{"compound": "Tl2SeOF4", "space_group": "Cmcm", "method": "ML-r2SCAN+rVV10", "effective hole mass for density of states calculations [m0]": 2.1}
{"compound": "tetragonal BaUON2", "space_group": "P4/mmm", "method": "ML-r²SCAN", "effective hole mass for density of states calculations [m0]": 1.2}
{"compound": "Ca9Mn3Tl8Br32", "space_group": "Cc", "method": "ML-r2SCAN+rVV10", "effective hole mass for density of states calculations [m0]": 4}
{"compound": "H15C21ClO11", "space_group": "P21/m", "method": "ML-r2SCAN+rVV10", "effective hole mass for density of states calculations [m0]": 8}
{"compound": "orthorhombic Li4Ag4SnPb3Br12Cl4", "space_group": "Imma", "method": "ML-r2SCAN+rVV10", "effective hole mass for density of states calculations [m0]": 2.1}
{"compound": "N5H8O3S", "space_group": "P-1", "method": "ML-r2SCAN+rVV10", "effective hole mass for density of states calculations [m0]": 8}
{"compound": "trigonal RbBiW2O8", "space_group": "P-3m1", "method": "ML-r²SCAN", "effective hole mass for density of states calculations [m0]": 6}
{"compound": "triclinic CuSn2S9O27", "space_group": "P-1", "method": "ML-r2SCAN+U", "effective hole mass for density of states calculations [m0]": 8}
{"compound": "triclinic KCa4(PO4)3", "space_group": "P-1", "method": "ML-r²SCAN", "effective hole mass for density of states calculations [m0]": 10}
{"compound": "orthorhombic Sc2Cu2O5", "space_group": "Pna2_1", "method": "ML-r²SCAN", "effective hole mass for density of states calculations [m0]": 12}
{"compound": "trigonal BiZnRuO6", "space_group": "P-31c", "method": "ML-r²SCAN", "effective hole mass for density of states calculations [m0]": 7}
{"compound": "monoclinic O6H16Br4Cu2N2", "space_group": "P2_1/c", "method": "ML-r2SCAN+rVV10", "effective hole mass for density of states calculations [m0]": 10}
{"compound": "monoclinic Rb2MnP2O7", "space_group": "P2_1/c", "method": "ML-r2SCAN+U", "effective hole mass for density of states calculations [m0]": 16}
{"compound": "monoclinic Sr3HfZnSi3O12", "space_group": "C2", "method": "ML-r²SCAN", "effective hole mass for density of states calculations [m0]": 7}
{"compound": "trigonal FrCe2Br6", "space_group": "P-31m", "method": "ML-r2SCAN+U", "effective hole mass for density of states calculations [m0]": 17}
{"compound": "cubic Be3N2 (triberyllium dinitride)", "space_group": "Pn-3m", "method": "ML-r²SCAN", "effective hole mass for density of states calculations [m0]": 2.8}